Surrogate-model predictions

Crystal, Space group, System, Method, Result
wurtzite GaN, P63mc, K atom at an interstitial site next to a K atom at an interstitial site, surrogate HSE06, "energy lowering upon pairing, K_i(+1) + K_i(+1) → K_i–K_i(+2) -0.31 eV"
monoclinic HfO2, -, "Hf vacancy paired with an extra, interstitial Cu atom", estimated HSE06, binding energy associated with v_Hf(-4) + Cu_i(+1) → v_Hf–Cu_i(-3) 3.21 eV
hexagonal La2O3, P-3m1, complex of a vacancy left by a missing La atom and Fe at an interstitial site at nearest-neighbour separation, ML-predicted HSE06, binding energy of the pair in charge state 0 3.2 eV
InGaZnO4, P2/m, "Ge_Ga substitutional defect directly beside P on the O sublattice, an ordered alloy", estimated HSE06, charge-conserving binding energy for Ge_Ga(+1) + P_O(0) → Ge_Ga–P_O(+1) 0.2 eV
4H-SiC, -, Co substituting for C and one B atom in place of a host C atom on neighbouring sites, estimated HSE06, fixed-charge binding energy (q = -1) 0.38 eV
monoclinic Ga2O3, -, In atom occupying a Ga site next to Zn in place of one Ga atom, estimated HSE06, pair binding energy (In_Ga(0) + Zn_Ga(+1) → In_Ga–Zn_Ga(+1)) 0.01 eV
orthorhombic Si2N2O, -, single F atom replacing O adjacent to the Cl_O substitutional defect, surrogate HSE06, binding energy (positive if they attract) (Cl_O(-1) + F_O(-1) → Cl_O–F_O(-2)) -0.01 eV
bixbyite In2O3, Ia-3, substitutional Se on the O site in the first coordination shell of a single N atom replacing O, ML-estimated HSE06, binding energy (positive if they attract) (between neutral defects) 0.32 eV
β-Si3N4, -, Y occupying one Si site in the first coordination shell of the As-on-N substitution, ML-predicted HSE06, binding energy (attraction positive) for As_N(+1) + Y_Si(0) → As_N–Y_Si(+1) 1.99 eV
silicon, -, F_i defect as a nearest neighbour of interstitial Cr, ML-predicted HSE06, binding energy (Fermi level at the conduction band's bottom) 1.05 eV
diamond-cubic Ge, Fd-3m, one Si atom in place of a host Ge atom paired with substitutional In on the Ge site at nearest-neighbour distance, ML-HSE06, neutral binding energy 0 eV
cubic Y2O3, -, Ge_Y-Mg_Y complex, ML-estimated HSE06, binding energy associated with Ge_Y(-2) + Mg_Y(-1) → Ge_Y–Mg_Y(-3) -0.24 eV
periclase (MgO), -, complex of a Cd_Mg substitution and a Se atom occupying an O site, ML-predicted HSE06, binding energy (positive if they attract) (Cd_Mg(+1) + Se_O(+1) → Cd_Mg–Se_O(+2)) 0.31 eV
wurtzite AlN, -, nearest-neighbor pair of a Sn_Al substitution and iodine at a nitrogen site, ML-predicted HSE06, charge-conserving binding energy for I_N(0) + Sn_Al(-1) → I_N–Sn_Al(-1) 1.06 eV
zinc-blende GaAs, F-43m, indium on the gallium site next to a C_i interstitial, ML-predicted HSE06, binding energy (positive if they attract) (In_Ga(0) + C_i(-1) → In_Ga–C_i(-1)) 0.14 eV
monoclinic ZrO2, P21/c, nearest-neighbour pair of Se at a site normally held by O and the Ca_Zr substitutional defect, surrogate HSE06, fixed-charge binding energy for Ca_Zr(0) + Se_O(+4) → Ca_Zr–Se_O(+4) 1.58 eV
zinc-blende InP, F-43m, single Se atom replacing P next to the Mn interstitial, ML-HSE06, binding energy for Se_P(+1) + Mn_i(+2) → Se_P–Mn_i(+3) -0.79 eV
hafnon (HfSiO4), -, Fe_Si-F_i complex, ML-HSE06, fixed-charge binding energy for Fe_Si(0) + F_i(-1) → Fe_Si–F_i(-1) 1.02 eV
α-Al2O3, -, Be_Al-V_O complex, estimated HSE06, binding energy for E_F pinned at the conduction band's bottom -0.3 eV
rhombohedral LaAlO3, R-3c, substitutional Hf on the Al site in the first coordination shell of the Cl_i defect, ML-HSE06, binding energy evaluated at the valence band's top -0.07 eV
α-quartz SiO2, -, As_Si-Cr_i pair, ML-estimated HSE06, binding energy (positive if they attract) (between neutral defects) 2.95 eV
α-quartz GeO2, -, Mo on Ge's site next to interstitial Ni, estimated HSE06, association energy for Mo_Ge(+2) + Ni_i(+1) → Mo_Ge–Ni_i(+3) -1.46 eV
diamond, -, Cl at an interstitial site as a nearest neighbour of interstitial H, estimated HSE06, neutral-state association energy 2.97 eV
2H-MoS2, P63/mmc, 1NN complex of Si at a site normally held by Mo with Ti substituting for Mo, surrogate HSE06, reaction energy gain for Si_Mo(-1) + Ti_Mo(-1) → Si_Mo–Ti_Mo(-2) 0.08 eV
zinc-blende GaSb, -, C_Ga-Na_Ga complex, surrogate HSE06, binding energy at E_F = mid-gap 0.87 eV
zinc-blende SiGe, F-43m, "Ni_Si substitutional defect and a single Ag atom replacing Si side by side, an ordered alloy", ML-HSE06, binding energy associated with Ag_Si(0) + Ni_Si(-1) → Ag_Si–Ni_Si(-1) 0.42 eV
"Hf0.5Zr0.5O2 in hafnia's polar orthorhombic form, with Hf and Zr in alternate (001) planes", -, P on Hf's site next to Sc on Zr's site, estimated HSE06, Fermi-level-dependent binding energy at the host's own trapped hole's level 0.21 eV
zinc-blende AlAs, -, B-on-Al substitution as a nearest neighbour of the F_As substitutional defect, ML-estimated HSE06, fixed-charge binding energy for B_Al(0) + F_As(+1) → B_Al–F_As(+1) 0.41 eV
zincite (ZnO), -, nearest-neighbor pair of a Cr interstitial and an Ag atom occupying a Zn site, surrogate HSE06, complex binding energy with E_F at mid-gap 1.71 eV
rutile SnO2, -, vacancy on the Sn site beside a Ge atom occupying a Sn site, ML-HSE06, E_B (neutral) 0.58 eV
Cu2O, Pn-3m, Nb on Cu's site next to interstitial H, surrogate HSE06, complex binding energy with E_F at the valence band's top -0.52 eV
h-BN, -, one Mn atom in place of a host B atom next to a single Be atom replacing B, ML-HSE06, E_B (neutral) 2.2 eV